Surrogate-model predictions

Crystal, Case, Functional, Result
monoclinic HfO2, nearest-neighbour configuration of Ti on the Hf sublattice and substitutional W on the Hf site, estimated HSE06, "energy lowering upon pairing, Ti_Hf(0) + W_Hf(0) → Ti_Hf–W_Hf(0) 0.12 eV"
4H-SiC, Sn on C's site next to a vacancy of Si, ML-estimated HSE06, fixed-charge binding energy for Sn_C(0) + v_Si(-2) → Sn_C–v_Si(-2) 4.16 eV